amorphous Si69Hf31 oxynitride with 50% N / ML-r²SCAN with HSE06's shift (remark: a learned potential made the glass; this method failed a lab check) / predicted Tauc gap: 4.1 eV
amorphous Al40Ti30Hf30 oxide / ML-r²SCAN with HSE06's shift (remark: a learned potential made the glass; this method failed a lab check) / predicted Tauc gap: 4.3 eV
amorphous W/Nb-doped TeO<sub>2</sub> (11 cation % W and 6 cation % Nb) / ML-r²SCAN with HSE06's shift (remark: a learned potential made the glass; this method failed a lab check) / predicted Tauc gap: 3.5 eV
amorphous B75N16Zn9 oxide / ML-r²SCAN with HSE06's shift (remark: a learned potential made the glass; this method failed a lab check) / predicted Tauc gap: 5.3 eV
amorphous aluminum-phosphorus-tellurium (39 at.% Al, 11 at.% P and 50 at.% Te) / ML-r²SCAN with HSE06's shift (remark: a learned potential made the glass; this method failed a lab check) / predicted Tauc gap: 1.4 eV
amorphous Sn68Se32 oxide / ML-r²SCAN with HSE06's shift (remark: a learned potential made the glass; this method failed a lab check) / predicted Tauc gap: 2.9 eV
amorphous Zr35Sc25Lu23Si17 oxide / ML-r²SCAN with HSE06's shift (remark: a learned potential made the glass; this method failed a lab check) / predicted Tauc gap: 5.4 eV
amorphous germanium-boron-selenium (24 at.% Ge, 13 at.% B and 63 at.% Se) / ML-r²SCAN with HSE06's shift (remark: a learned potential made the glass; this method failed a lab check) / predicted Tauc gap: 1.7 eV